All values below are estimates from a machine-learned model of what the named method would give, not calculations or measurements. Some random noise has been added.

Next is rock salt-structured ZrN(001) covered first with 8.4e14 H atoms per square centimetre and then with Cu(001) (remark: this method has passed no lab check, and failed one on pairs that react), where estimated r2SCAN+rVV10 puts the interfacial work of separation at 2.0 J/m².
For Mg on Al's site next to interstitial Cr in theta-Al2O3 (C2/m), estimated HSE06 gives the association energy (positive = bound) for neutral defects as 6.3 eV.
For the binding energy Eb (energy released on pairing) for neutral defects of indium incorporated on the zinc sublattice adjacent to scandium incorporated on the zinc sublattice in ZnTe (F-43m), estimated HSE06 yields 0.6 eV.
The short answer is that the estimated r2SCAN interfacial dopant segregation energy for one Sc atom in an interstitial position at an interface site in the IrGe/Si(111) stack (remark: an idealized interface) is about -3.6 eV.
We consider one Ta atom in an interstitial position at the interface between Ru (hcp) and Ge(111) (remark: an idealized interface), for which the estimated r2SCAN segregation energy per dopant atom is -4.0 eV.
In the estimated r2SCAN+rVV10 description of Li(110) on Si3N4(0001) (α-silicon nitride type) with S at 8.7 atoms per nm² trapped beneath the film (remark: this method failed its lab check), the work of adhesion (energy per area to part the interface into relaxed surfaces, leaving the impurity where the energy is lower) is 1.2 J/m².
Here the work of adhesion (energy per area to part the interface into relaxed surfaces, leaving the impurity where the energy is lower) for the interface between Cu(111) and Ga2O3(100) (β-gallia type) containing 11.4 atoms/nm² of O (remark: not checked against measurements) is given by estimated r2SCAN as about 0.8 J/m².
Using estimated r2SCAN, we find that the interface segregation energy for Be at a site normally held by Si at the Li/Si(001) interface (remark: an idealized interface) is about -2.0 eV.
Note on Au(111) on fluorite-structured SrF2(111) with P at 0.92 monolayer coverage where the two meet (remark: this method failed a lab check: a work of adhesion's change between two substrates): work of separation (relaxed separated slabs minus the joined interface, per unit area, with the impurity on its preferred side) with estimated r2SCAN+rVV10 is 0.4 J/m².
